Values estimated by a neural network

Task: estimate the ML-r2SCAN result for Zr13Zn7PdPt3 (Amm2, orthorhombic).
Answer: elastic stiffness constant C12 109 GPa

Q: What does ML-r2SCAN give for Ca2Zn4As3PO16 (C2/m, monoclinic)?
A: The elastic stiffness constant C12 is 70 GPa.

Task: estimate the ML-r2SCAN result for SrAlLa3O7 (Cmme).
Answer: elastic stiffness constant C12 77 GPa

Task: estimate the ML-r2SCAN result for Rb2PbSb2O7 (P-1, triclinic).
Answer: elastic stiffness constant C12 30 GPa